VGe₂–BAs(110) interface; ML-r2SCAN meta-GGA; interface energy: 1.38 J/m^2
HfPb₂GeO₆ (P4̄, tetragonal), lead vacancy migration, ion charge: 2, path: the easiest; ML-r²SCAN on a learned potential's paths; activation energy for migration: 2.47 eV
SnCdScCa₃KO₈ (P1̄, triclinic); ML-r2SCAN meta-GGA; formation enthalpy: -2.65 eV/atom
VNb₂B₆ (P6/mmm, hexagonal); ML-r2SCAN meta-GGA; bare plasma frequency ω_pl: 6.26 eV
As₃Ru₃O₈F₂ (Amm2, orthorhombic); ML-r2SCAN meta-GGA (remark: without LO-TO splitting); highest optical phonon frequency at Γ: 875 cm⁻¹
LaIn2AlS6 (C2/c), (110) surface; ML-r2SCAN meta-GGA; IP: 6.51 eV
a-SrO–SiO₂–Ta₂O₅–Y₂O₃ (42.4 mol% SrO, 40 mol% SiO₂, 12.4 mol% Ta₂O₅, 5.3 mol% Y₂O₃); an ML model of a learned potential; mass per unit volume: 4.73 g/cm^3
In₂AuRh (P3̄m1, trigonal), (011̄1)-oriented surface; ML-RPBE; CO adsorption energy using the revised PBE functional of Hammer, Hansen and Nørskov: -1.13 eV
SrCaTi2O6 (Cmcm); ML-HSE06 hybrid DFT; estimated band gap: 3.53 eV
R-3m RbSmSe2(10-14) on P-3m1 BaMg2P2(0001); ML-r²SCAN+rVV10 with HSE06 band edges (remark: 4f levels left out); valence-band edge of RbSmSe₂ above that of BaMg₂P₂: -0.75 eV
BePb₂Si₂O₇ (P4₂/mnm, tetragonal); ML-r2SCAN meta-GGA; bulk modulus: 96 GPa
CdLaB₅O₁₀ (P2₁/c, monoclinic); ML-r²SCAN+U; modulus of rigidity (G): 71 GPa
IrTe₇S₄O₂₈ (P1, triclinic); ML-r²SCAN+rVV10; modulus of rigidity (G): 22.4 GPa
SnTlNaCl₆ (P312, trigonal); ML-r²SCAN+U+rVV10; hole effective mass: 1.24 m0
sperrylite (PtAs₂), hydrogen in an interstitial position; ML-r²SCAN with HSE06 band edges (remark: further charges may be stable); (0/+) donor level above the valence band: 0.60 eV
InTaO₄(010)/Sr₂TiO₄(110) heterointerface; ML-r²SCAN+rVV10 with HSE06 band edges; valence-band edge of InTaO₄ above that of Sr₂TiO₄: -0.76 eV
a-SiO₂–TiO₂–Y₂O₃ (73.9 mol% SiO₂, 17.4 mol% TiO₂, 8.7 mol% Y₂O₃); ML-r2SCAN meta-GGA (remark: a learned potential made the glass); formation energy per atom: -3.08 eV/atom
Pb₈Bi₄Tl₃CsO₁₆ (P2/c, monoclinic), (010)-oriented surface, from the bulk band edges; ML-r2SCAN meta-GGA; IP: 4.51 eV
In3Al on amorphous ZrO2; ML-r2SCAN meta-GGA (remark: a learned potential made the glass); unrelaxed work of adhesion: 0.99 J/m^2
AlY₈Li₁₆B₇O₃₂ (C2, monoclinic); ML-HSE06 hybrid DFT; formation enthalpy: -2.80 eV/atom
Pmc21 ScAlN2(110) [wurtzite (10-10)] on P4/nmm CaHCl(001); ML-r²SCAN+rVV10 with HSE06 band edges; valence-band edge of ScAlN₂ above that of CaHCl: 2.12 eV
In₂HgSe₃ (C2/m, monoclinic), for T = 300 K; ML-r²SCAN+rVV10; lattice thermal conductivity κ_pure of isotopically pure material: 1.12 W m⁻¹ K⁻¹
SI2O6 (C2/c), Br on O's site; ML-DD-RSH-CAM (remark: further charges may be stable); (0/+) donor level above the valence band: 2.43 eV
Li2FeVO4 (I-4m2), V migration by the interstitial mechanism, charge: 3, path: the easiest; ML-r²SCAN+U on a learned potential's paths; activation energy for migration: 1.07 eV
TiZn₃–CdTe(001) interface; ML-r²SCAN with HSE06 band edges (remark: this method failed a lab check); φ_Bn: 0.40 eV
Al₂MgS₂O₂ (Pbcn, orthorhombic), magnesium hopping between interstitial positions, ion charge: 2, path: the easiest; ML-r²SCAN on a learned potential's paths; activation energy for migration: 0.84 eV
a-Hf₀.₉Be₀.₁O₁.₉ gate dielectric on GaN; ML-r²SCAN with hybrid band edges (remark: a learned potential made the glass; this method failed a lab check); conduction-band edge of Hf₀.₉Be₀.₁O₁.₉ above that of GaN: 1.93 eV
SrSn₀.₂₅Ti₀.₇₅O₃/NaSbO₃ heterostructure on a (001) SrSnO₃ substrate; an ML model of a dielectric-dependent hybrid with spin–orbit coupling (remark: this method failed a lab check); valence-band edge of SrSn₀.₂₅Ti₀.₇₅O₃ above that of NaSbO₃: 0.57 eV
amorphous Se89Sr11 oxide; ML-r2SCAN meta-GGA (remark: a learned potential made the glass); formation energy per atom: -1.58 eV/atom
LaSbAs (Fm3̄m, cubic); ML-r2SCAN meta-GGA; estimated band gap: 0.00 eV
WScN₃ (R3c, rhombohedral); ML-r2SCAN meta-GGA; static dielectric constant ε_0: 63.9
NaTaO₃(001) covered by CoAl(110); ML-r²SCAN+rVV10 with HSE06 band edges; φ_Bn: 0.20 eV